# Machine-learning estimates for materials that may not exist (not simulated directly)

Calculations on tellurium in copper at 550 K with ML-DFT-r2SCAN yield a free energy of grain boundary segregation of -0.95 eV. With ML-DFT-r2SCAN, we obtain for the Hf5GeSi2 (100) surface (space group I4/mcm) a workfunction of 4.06 eV. Calculations on SrIn2SiSe2S4 (space group P3_1) with ML-evGW0 yield a predicted E_gap of 3.50 eV. With ML-DFT-r2SCAN, we obtain for the GdCu2ScO2Se2 (110) surface (space group P4mm) (from the bulk band edges) an IP of 4.24 eV. With ML-r2SCAN+rVV10, we obtain for CsP (space group P-62m) a hole effective mass m_h* of 1.15 mₑ. Calculations on a carbon-for-oxygen substitution (CO) in CdFeON (space group Pca2_1) with ML-DFT-HSE06 (remark: further charges may be stable) yield an ε(−1/0) − E_v of 1.45 eV. Calculations on the (110) surface of CuGa (space group Immm) with ML-DFT-r2SCAN yield a workfunction of 4.53 eV. Calculations on BaPd2Ge2 (space group P4/nmm) with ML-DFT-r2SCAN yield a bulk modulus B of 81 GPa. Calculations on the (001) surface of Ca7Sc3Si4Ni22Rh21 (space group P1) with ML-DFT-r2SCAN yield a surface energy of 1.70 J/m². With ML-r2SCAN+rVV10, we obtain for BaZrBr6 (space group C2/m) a hole effective mass m_h* of 1.55 mₑ. With ML-DFT-HSE06, we obtain for Na2Ga6O9F2 (space group Cc) a clamped-ion dielectric permittivity ε(∞) of 2.99. Calculations on an amorphous SiO2–HfO2 dielectric stack incorporating a layer of Lu–Mg–O with cation fractions of 50% Lu and 50% Mg with ML-DFT-r2SCAN (remark: a learned potential made the glass; this method failed a lab check; the HfO2 is largely crystalline) yield a threshold voltage shift ΔV_th of -0.292 V. Calculations on DyMg3ZnSn5 (space group Pmm2) with ML-DFT-r2SCAN yield an intrinsic resistivity at 300 K of 26.3 micro-ohm cm. Calculations on Ti5AuIn4 (space group P4/mmm) with ML-DFT-r2SCAN yield a bare plasma frequency ω_pl of 3.21 eV. With ML-r2SCAN+rVV10 on a learned potential's paths, we obtain for interstitial phosphorus (P_i) diffusion in LiCaP (space group P6_3mc) (path: the easiest) a migration energy of 0.84 eV. Calculations on Ca2Si4Ir10Pd4Pb3 (space group R3) with ML-DFT-r2SCAN yield a bulk modulus B of 163 GPa.